Within ML-r2SCAN+U shifted to the HSE06 gap, monoclinic Sr2AmWO6 (space group C2/m, #12) is found to have a 589 nm refractive index of 2.15. tetragonal CrCo4Ir (space group I4/mmm, #139) was studied in ML-r²SCAN, where its bulk resistivity times mean free path along the axis where the product is largest equals 10.0 ×10⁻¹⁶ Ω m². Within ML-r2SCAN+rVV10, orthorhombic CaPb2SnPo2Te2 (space group Pmmm, #47) is found to have a V/N of 33.7 Å³/atom. Within ML-HSE, Na4SiSe4 (space group P-1) is found to have an estimated minimum direct band gap with spin-orbit coupling of 3.33 eV.